Values estimated by a neural network for possibly hypothetical materials.

Task: estimate the ML-r²SCAN+rVV10 shifted to the HSE06 gap result for K4VAs2S9 (No. 33).
Answer: predicted optical absorption onset relative to E_g 0.080 eV

Q: What does ML-r²SCAN shifted to the HSE06 gap+SOC give for CuSi23O48 (No. 5)?
A: The predicted optical absorption onset relative to E_g is 0.101 eV.

Q: What does ML-r²SCAN+rVV10 shifted to the HSE06 gap give for Hf2CO2 (P63/mmc)?
A: The predicted optical absorption onset relative to E_g is 0.793 eV.

Task: estimate the ML-r²SCAN+rVV10 shifted to the HSE06 gap result for BaSrSm4Te4S4 (I4122) (remark: 4f levels left out).
Answer: predicted optical absorption onset relative to E_g 0.607 eV